Machine-learning estimates, not calculations

With surrogate r2SCAN+rVV10, we obtain for P63/mmc Ti(0001) on Pm-3m BaNbO3(110) an ideal work of separation of 2.98 J m-2.

Calculations on Pnma NiSi(001) on Fm-3m LaH2(111) with surrogate r2SCAN+rVV10 yield an ideal work of separation of 2.14 J m-2.

Calculations on an Al(001) coating on Nb-terminated NbB2(0001) with surrogate r2SCAN+rVV10 (remark: this method has passed no lab check, and failed one on pairs that react) yield an ideal work of separation of 4.4 J m-2.

With surrogate r2SCAN+rVV10, we obtain for a film of cubic V(110) on cubic LiGa(110) an ideal work of separation of 3.31 J m-2.

Calculations on a film of orthorhombic Ir3Si4(100) on orthorhombic SrNbO3(010) with surrogate r2SCAN+rVV10 yield an ideal work of separation of 2.18 J m-2.

Calculations on a film of trigonal Pd3P2S8(0001) on rhombohedral RbTmO2(0001) with surrogate r2SCAN+rVV10 yield an ideal work of separation of 0.55 J m-2.

Calculations on a film of tetragonal NbIr(110) on hexagonal TiB2(10-12) with surrogate r2SCAN+rVV10 yield an ideal work of separation of 4.77 J m-2.

Calculations on R-3c Ti2O3(11-20) on Fm-3m La(111) with surrogate r2SCAN+rVV10 yield an ideal work of separation of 2.04 J m-2.

With surrogate r2SCAN+rVV10, we obtain for a film of orthorhombic HfTe5(010) on tetragonal VNi3(001) an ideal work of separation of 1.73 J m-2.

With surrogate r2SCAN+rVV10, we obtain for a film of tetragonal CuMnAs(001) on tetragonal TaNi2(110) an ideal work of separation of 3.89 J m-2.

With surrogate r2SCAN+rVV10, we obtain for an Ir(001) coating on Li2O(111) (remark: this method failed a lab check: a work of adhesion's change between two substrates) an ideal work of separation of 1.06 J m-2.

Calculations on a film of cubic RbAu(100) on cubic AlP(110) with surrogate r2SCAN+rVV10 yield an ideal work of separation of 1.15 J m-2.

Calculations on a film of tetragonal Nb4O5(201) on orthorhombic SrY2O4(100) with surrogate r2SCAN+rVV10 (remark: this method failed a lab check: work of separation) yield an ideal work of separation of 0.88 J m-2.

With surrogate r2SCAN+rVV10, we obtain for a film of cubic ThGe(100) on hexagonal PtSn(10-10) an ideal work of separation of 1.81 J m-2.

With surrogate r2SCAN+rVV10, we obtain for a film of orthorhombic Sr2Si(100) on hexagonal AlN(10-10) an ideal work of separation of 1.51 J m-2.

Calculations on a film of hexagonal PtSn(10-10) on tetragonal NbTe4(100) with surrogate r2SCAN+rVV10 yield an ideal work of separation of 0.73 J m-2.